compound, symmetry, method, worst-axis ρ_0λ [×10⁻¹⁶ Ω m²]
Zr₃MoAl₈, "R3m, rhombohedral", ML-r2SCAN meta-GGA, 26.2